Estimates, from a fitted model

Columns: ML-estimated thermal conductivity k [W/(m K)]; ML-estimated bulk modulus [GPa]; ML-estimated melting point [kelvin]; ML-estimated thermal expansion coefficient α [10⁻⁶/K]
La5Cu2Te2 3.27, 49.7, 1300, 13.2
V3Ga0.9Ge0.1 7.3, 161, 1700, 9.3
TeCo0.9Ni0.1Sb 3.15, 94, 1200, 11.3
orthorhombic NiSi2Sb3 (Imm2, orthorhombic) 21.4, 77, 870, 9.2
tetragonal Pb0.94Ti0.06O (P4/nmm, tetragonal) 1.69, 32.6, 1100, 17.6
Eu2Hf2O7 2.76, 180, 2500, 7.1
Gd4C3O12 2.67, 112, 1700, 12.1
TlLiS 1.03, 20.8, 820, 26.2
SrNa4Sb2 1.74, 26.0, 1200, 25.8
Rb3Bi2I6Cl3 0.236, 13.6, 800, 33.5
PrFeSe3 1.08, 66, 1400, 14.5
ordered Mg0.5Hg0.5F2 1.95, 85, 1000, 15.0
Al0.9In0.1Se 3.82, 31.5, 1200, 12.9
RbAg5Te3 0.193, 34.6, 1000, 27.6
Ba2ZnP2 1.28, 42.6, 1500, 14.1
Er2Sn2Te7 0.66, 30.8, 1200, 13.5
trigonal Cs3Bi2Br6Cl3 (P-3m1, trigonal) 0.225, 13.2, 870, 35.1
Mn3Te6Ge2 1.60, 28.3, 960, 12.5
Re2.95Si0.05W 19.2, 368, 3000, 6.3
Zr0.9Y0.1O1.926 2.93, 183, 2400, 9.0
Ba3PrTi4O12 2.05, 131, 1900, 10.0
Cd0.39Hg0.61Te 0.96, 40.8, 1000, 4.6
ZrAsSi 20.1, 127, 1900, 9.5
PbLaO(SbO4) 1.90, 98, 1700, 9.7